Properties predicted by machine learning:

compound	space group	method	remark	predicted bandgap energy [eV]
Ti₃Ba₃Ge₂O₁₃	#189	ML-HSE06	-	4.11
CdLuRbTe₃	#63	ML-DD-r2SCANH with spin-orbit coupling	-	2.44
Sr4V2O9	P-3c1	ML-HSE06	-	3.45
ordered Zr₁.₅Hf₀.₅N	#63	ML-HSE06	-	0.00
RhIr3Si4	Pc	ML-HSE06	-	0.00
InGaMgSiN₄	#7	ML-HSE06	-	3.40
InAl₂MgAsSe₄	#160	ML-G0W0 with spin-orbit coupling	-	2.24
C9H9N3O5	P21	ML-G0W0 with spin-orbit coupling	-	4.35
Zn₈Y₂Ba₂O₁₃	#8	ML-DD-RSH-CAM with spin-orbit coupling	-	4.93
C10H14FN5O5	P21	ML-HSE06	-	4.91
C₁₆H₁₂N₂OS	#2	ML-HSE06	-	3.18
Nb₃₆CuCa₅O₉₆	#1	ML-HSE06	-	2.98
Nb7V8SiO32	P1	ML-HSE06	-	1.68
Mo₂Cs₂O₇	#2	ML-DD-r2SCANH with spin-orbit coupling	-	7.39
Sc₂Ge₃SeO₁₂	#65	ML-HSE06	-	2.73
TlCd₂O₅Ga	#2	ML-HSE06	-	1.57
Cs3Ge2H7	R3m	ML-DD-r2SCANH with spin-orbit coupling	-	3.87
SmTl₂P₂S₇	#15	ML-HSE06	4f levels left out	3.08
La3Gd5YAl6Cu9O36	Cmcm	ML-HSE06	-	1.97
TiTeP₃O₁₂	#1	an ML model of an optimally tuned hybrid with spin-orbit coupling	-	3.09
Sn₃Ni₄Zr₄Sb₇As₄	#166	ML-HSE06	-	0.00
Ba24FeV7O48	P1	ML-HSE06	-	2.05
UMnBr₅	#15	ML-HSE06	-	2.88
Ho₃As₂H₃Pb₃S₁₁	#6	ML-HSE06	4f levels left out	2.17
Mn₃SnLa₄O₁₂	#193	ML-HSE06	-	0.17
Cd₂₆CsS₂₆At	#216	ML-HSEsol	-	1.87
In₂Cs₃I₅	#100	ML-HSE06	-	2.51
Nb₂SnO₆	#162	ML-G0W0 with spin-orbit coupling	-	2.44
CdAg₂SiSe₄	#121	ML-GW (G₀W₀@r2SCAN)	-	1.41
CuGa₄RbTe₃S₅	#15	ML-HSE06	-	1.48
Cu₆InGe₃SbTe₅	#166	ML-HSE06	-	0.00
ScLiS₂	#122	ML-DD-RSH-CAM	-	4.84